Surrogate-model predictions

Calculations on the (S_O–V_O) defect complex in baddeleyite (zirconium oxide) with ML-hybrid DFT (HSE06) yield a binding energy Eb (positive means attraction) for (S_O–V_O) (q = +8) formed from S_O (q = +6) + V_O (q = +2) of -1.49 eV. Calculations on the (Cu_Hf–La_Zr) defect complex in ordered Hf0.5Zr0.5O2 (Pc) (an ordered alloy) with estimated hybrid DFT (HSE06) yield a binding energy Eb (positive means attraction) for (Cu_Hf–La_Zr) (q = -2) formed from Cu_Hf (q = -1) + La_Zr (q = -1) of 0.61 eV. With ML-estimated hybrid DFT (HSE06), we obtain for La on Si's site next to Si on N's site in β-Si3N4 (P63/m) a binding energy Eb (positive means attraction) for (La_Si–Si_N) (q = -2) formed from La_Si (q = -1) + Si_N (q = -1) of -0.54 eV. Calculations on the (Ge_In–S_O) defect complex in bixbyite indium sesquioxide (Ia-3) with ML-predicted hybrid DFT (HSE06) yield a binding energy Eb (positive means attraction) for (Ge_In–S_O) (q = +3) formed from Ge_In (q = +1) + S_O (q = +2) of -0.08 eV. Calculations on Ag on Si's site next to P on Si's site in 4H-SiC (P63mc) with surrogate hybrid DFT (HSE06) yield a binding energy Eb (positive means attraction) for (Ag_Si–P_Si) (q = +1) formed from Ag_Si (q = 0) + P_Si (q = +1) of 0.24 eV. Calculations on interstitial Fe next to interstitial O in rutile SnO2 (P42/mnm) with ML-hybrid DFT (HSE06) yield a binding energy Eb (positive means attraction) for Fermi level in the middle of the gap of 0.73 eV. With estimated hybrid DFT (HSE06), we obtain for the (Al_Si–W_Si) defect complex in sinoite (disilicon dinitride oxide) a binding energy Eb (positive means attraction) for Fermi level at the conduction band minimum of -1.16 eV. Calculations on the (Cl_O–Mo_La) defect complex in hexagonal lanthanum(III) oxide with surrogate hybrid DFT (HSE06) yield a binding energy Eb (positive means attraction) for (Cl_O–Mo_La) (q = -3) formed from Cl_O (q = 0) + Mo_La (q = -3) of 1.53 eV. With ML-predicted hybrid DFT (HSE06), we obtain for the (Ag_Hf–Y_Hf) defect complex in monoclinic hafnium dioxide (P21/c) a binding energy Eb (positive means attraction) for (Ag_Hf–Y_Hf) (q = -4) formed from Ag_Hf (q = -3) + Y_Hf (q = -1) of -0.48 eV. Calculations on the (Te_O–V_Si) defect complex in α-quartz silicon dioxide (P3221) with ML-estimated hybrid DFT (HSE06) yield a binding energy Eb (positive means attraction) for (Te_O–V_Si) (q = +2) formed from Te_O (q = +2) + V_Si (q = 0) of 10.4 eV. With ML-hybrid DFT (HSE06), we obtain for Hf on Al's site next to In on Al's site in zinc-blende AlAs (F-43m) a binding energy Eb (positive means attraction) for neutral defects of 0.05 eV. Calculations on the (C_Ge–Mn_i) defect complex in zinc-blende Si0.5Ge0.5 (an ordered alloy) with ML-predicted hybrid DFT (HSE06) yield a binding energy Eb (positive means attraction) for Fermi level at the valence band maximum of 0.17 eV. Calculations on the (N_As–Ta_Ga) defect complex in gallium(III) arsenide with surrogate hybrid DFT (HSE06) yield a binding energy Eb (positive means attraction) for Fermi level at the conduction band minimum of 0.5 eV. Calculations on the (Be_La–Zr_Al) defect complex in rhombohedral lanthanum aluminum oxide (R-3c) with estimated hybrid DFT (HSE06) yield a binding energy Eb (positive means attraction) for (Be_La–Zr_Al) (q = +1) formed from Be_La (q = 0) + Zr_Al (q = +1) of 0.47 eV. Calculations on the (Sn_W–Li_i) defect complex in 2H-tungsten diselenide with ML-predicted hybrid DFT (HSE06) yield a binding energy Eb (positive means attraction) for Fermi level at the conduction band minimum of 0.87 eV. Calculations on the (F_O–Sb_Ga) defect complex in monoclinic gallia with ML-predicted hybrid DFT (HSE06) yield a binding energy Eb (positive means attraction) for neutral defects of 0.44 eV.